Neural-network predictions (not simulated directly):

Calculations on Al2Cu3NiSn2Pd2 (space group P4/nmm) with ML-r²SCAN yield a bandgap calculated with spin–orbit coupling (SOC) of 0.00 eV.
Calculations on ordered VTe1.125Se0.5S0.375 (space group #6) with ML-r2SCAN+rVV10 yield a bandgap calculated with spin–orbit coupling (SOC) of 0.00 eV.
Calculations on Bi5Ga2In (space group #55) with ML-HSE yield a bandgap calculated with spin–orbit coupling (SOC) of 0.00 eV.
With ML-HSE, we obtain for Al2S3SeZn (space group #1) a bandgap calculated with spin–orbit coupling (SOC) of 3.89 eV.
With ML-r2SCAN+rVV10, we obtain for PTe5 (space group #63) a bandgap calculated with spin–orbit coupling (SOC) of 0.00 eV.
Calculations on F14MnNa4Th2 (space group #4) with ML-r2SCAN+U yield a bandgap calculated with spin–orbit coupling (SOC) of 4.71 eV.
Calculations on Ag6ScSi2 (space group #123) with ML-r²SCAN yield a bandgap calculated with spin–orbit coupling (SOC) of 0.00 eV.
With ML-r²SCAN, we obtain for CaTl2 (space group #191) a bandgap calculated with spin–orbit coupling (SOC) of 0.00 eV.
With ML-HSE, we obtain for Br4H14N2O6Te18 (space group #176) a bandgap calculated with spin–orbit coupling (SOC) of 1.42 eV.
Calculations on Cu4MnY3Zn3 (space group #12) with ML-r²SCAN yield a bandgap calculated with spin–orbit coupling (SOC) of 0.00 eV.
Calculations on Tm2Hf5Ru6Pt2 (space group Amm2) with ML-r²SCAN (remark: 4f levels left out) yield a bandgap calculated with spin–orbit coupling (SOC) of 0.00 eV.
With ML-r²SCAN, we obtain for AuHf2Rh9 (space group #123) a bandgap calculated with spin–orbit coupling (SOC) of 0.00 eV.
Calculations on AsAu2Mg5 (space group #55) with ML-r²SCAN yield a bandgap calculated with spin–orbit coupling (SOC) of 0.00 eV.
With ML-HSE, we obtain for BrCs7F2O2 (space group #139) a bandgap calculated with spin–orbit coupling (SOC) of 1.91 eV.
With ML-HSE, we obtain for GaNa14NbO18 (space group #155) a bandgap calculated with spin–orbit coupling (SOC) of 4.20 eV.
With ML-r²SCAN, we obtain for Ge11In4Pd4 (space group #87) a bandgap calculated with spin–orbit coupling (SOC) of 0.00 eV.
Calculations on Pd2Sb6Zn (space group P42/mnm) with ML-r²SCAN yield a bandgap calculated with spin–orbit coupling (SOC) of 0.00 eV.
With ML-HSE, we obtain for ZnGaSiN3 (space group Pna21) a bandgap calculated with spin–orbit coupling (SOC) of 4.34 eV.
Calculations on As2AuCdPm (space group #49) with ML-r2SCAN+rVV10 (remark: 4f levels left out) yield a bandgap calculated with spin–orbit coupling (SOC) of 0.06 eV.
Calculations on Ge3Se4Th10Ti5 (space group #82) with ML-r²SCAN yield a bandgap calculated with spin–orbit coupling (SOC) of 0.00 eV.
With ML-r²SCAN, we obtain for Ca2La4Ga22Au3 (space group Cmm2) a bandgap calculated with spin–orbit coupling (SOC) of 0.00 eV.
With ML-r²SCAN, we obtain for GeKO5Ta (space group #15) a bandgap calculated with spin–orbit coupling (SOC) of 3.93 eV.
With ML-r2SCAN+rVV10, we obtain for ordered Cs0.25Li0.75TlCl2 (space group #166) a bandgap calculated with spin–orbit coupling (SOC) of 3.27 eV.
Calculations on IrNiSb6 (space group #12) with ML-r2SCAN+rVV10 yield a bandgap calculated with spin–orbit coupling (SOC) of 0.00 eV.